MnFe6NiO8 (P-1) by ML-HSE06 → predicted electronic band gap 1.92 eV
Zn2V2Se7 (P63/mmc) by ML-GW (G₀W₀@r2SCAN) → predicted electronic band gap 0.34 eV
Zn6Mn3FeO14 (Amm2, no. 38) by ML-HSE06 → predicted electronic band gap 1.62 eV
Cs3Ba4Mn2As3Se3 (P-1, no. 2) by ML-HSE06 → predicted electronic band gap 1.75 eV
CuGeSe3 (C2221, no. 20) by ML-HSE06 → predicted electronic band gap 0.00 eV
ordered Cs0.25Na0.5Li0.25H (Cmcm, no. 63) by ML-HSE06 → predicted electronic band gap 4.39 eV
barium zinc orthosilicate (P63, no. 173) by ML-HSE06 → predicted electronic band gap 5.46 eV
Ca2AlSbO6 (R-3, no. 148) by ML-G0W0 with spin-orbit coupling → predicted electronic band gap 6.13 eV